Surrogate-model predictions

Crystal	Method	Remark	Interface separation energy [J m-2]
cubic LaRu2(111)/hexagonal WS2(0001) interface	ML-estimated r2SCAN+rVV10	this method failed a lab check: work of separation	1.25
cubic C(100)/hexagonal Sc2O2S(0001) interface	ML-estimated r2SCAN+rVV10	-	2.18
orthorhombic TiGe2(010)/hexagonal Li3P(10-10) interface	ML-estimated r2SCAN+rVV10	this method failed a lab check: work of separation	0.87
cubic SnTe(110)/cubic Cu3NbSe4(110) interface	ML-estimated r2SCAN+rVV10	-	0.61